Surrogate-model predictions

Q: What does ML-r2SCAN+rVV10 give for Ta(110)/MgB-terminated MgB2(10−14) (aluminium diboride type) (remark: this method has passed no lab check, and failed one on pairs that react)?
A: The W_sep is 3.4 J/m².

Q: What does ML-r2SCAN+rVV10 give for L12 ThRh3(111) on top of rhombohedral As(0001)?
A: The W_sep is 2.36 J/m².

Q: What does ML-r2SCAN+rVV10 give for cubic ScAl3(110) on top of orthorhombic FeAl3Si2(001)?
A: The W_sep is 2.61 J/m².

Task: estimate the ML-r2SCAN+rVV10 result for B2 TbMg(100) on top of tetragonal FePt(001).
Answer: W_sep 4.14 J/m²